amorphous Ge0.9Lu0.1O1.95 on monolayer MoS2
functional: ML-r2SCAN with hybrid band edges
remark: a learned potential made the glass; this method failed a lab check
conduction band offset (Ge₀.₉Lu₀.₁O₁.₉₅ relative to MoS₂): 0.75 eV

film of amorphous Al₀.₇Ga₀.₃O₁.₂₉N₀.₁₄ on Ge
functional: ML-r2SCAN with hybrid band edges
remark: a learned potential made the glass; this method failed a lab check
conduction band offset (Al₀.₇Ga₀.₃O₁.₂₉N₀.₁₄ relative to Ge): 1.64 eV

amorphous Al0.8Si0.2N1.07 on Ge
functional: ML-r2SCAN with hybrid band edges
remark: a learned potential made the glass; this method failed a lab check
conduction band offset (Al₀.₈Si₀.₂N₁.₀₇ relative to Ge): 1.83 eV

film of amorphous AlYO₃ on GaN
functional: ML-r2SCAN with hybrid band edges
remark: a learned potential made the glass; this method failed a lab check
conduction band offset (AlYO₃ relative to GaN): 1.90 eV

amorphous Y0.6B0.4O1.29N0.14 on Si3Ge
functional: ML-r2SCAN with hybrid band edges
remark: a learned potential made the glass; this method failed a lab check
conduction band offset (Y₀.₆B₀.₄O₁.₂₉N₀.₁₄ relative to Si₃Ge): 2.27 eV

film of amorphous Ga₀.₇Hf₀.₃O₁.₆₅ on InGaAs₂
functional: ML-r2SCAN with hybrid band edges
remark: a learned potential made the glass; this method failed a lab check
conduction band offset (Ga₀.₇Hf₀.₃O₁.₆₅ relative to InGaAs₂): 1.46 eV

film of amorphous La₀.₆B₀.₄O₁.₅ on GaAs
functional: ML-r2SCAN with hybrid band edges
remark: a learned potential made the glass; this method failed a lab check
conduction band offset (La₀.₆B₀.₄O₁.₅ relative to GaAs): 2.52 eV

film of amorphous Zr₀.₈Hf₀.₂O₁.₄₅N₀.₃₆ on GaAs
functional: ML-r2SCAN with hybrid band edges
remark: a learned potential made the glass; this method failed a lab check
conduction band offset (Zr₀.₈Hf₀.₂O₁.₄₅N₀.₃₆ relative to GaAs): 1.14 eV

amorphous In0.7Al0.3O1.5 on Ge7Sn
functional: ML-r2SCAN with hybrid band edges
remark: a learned potential made the glass; this method failed a lab check
conduction band offset (In₀.₇Al₀.₃O₁.₅ relative to Ge₇Sn): 0.34 eV

film of amorphous Nb₀.₇Si₀.₃O₁.₄₃N₀.₆₁ on Ge
functional: ML-r2SCAN with hybrid band edges
remark: a learned potential made the glass; this method failed a lab check
conduction band offset (Nb₀.₇Si₀.₃O₁.₄₃N₀.₆₁ relative to Ge): 1.02 eV

amorphous Si0.9La0.1O1.95 on Si
functional: ML-r2SCAN with hybrid band edges
remark: a learned potential made the glass; this method failed a lab check
conduction band offset (Si₀.₉La₀.₁O₁.₉₅ relative to Si): 2.88 eV

film of amorphous B₂Si₂O₇ on GaN
functional: ML-r2SCAN with hybrid band edges
remark: a learned potential made the glass; this method failed a lab check
conduction band offset (B₂Si₂O₇ relative to GaN): 4.48 eV